Estimates for ideal, clean interfaces

estimated r²SCAN+rVV10 gives a film of C2/m Pt3Si(110) on P-3m1 La2O2S(0001) (remark: this method failed a lab check: work of separation) an ideal work of separation of 1.3 J/m2.

estimated r²SCAN+rVV10 gives the antifluorite-type Li2O(110)/La(111) interface (remark: this method failed a lab check: a work of adhesion's change between two substrates) an ideal work of separation of 1.1 J/m2.

estimated r²SCAN+rVV10 gives a film of Pm-3m ZrRu(100) on I4/mmm Ca4Bi2O(001) (remark: this method failed a lab check: work of separation) an ideal work of separation of 2.2 J/m2.

estimated r²SCAN+rVV10 predicts that a film of Pm-3m TbHg(100) on Fm-3m YB12(110) has an ideal work of separation of 3.7 J/m2.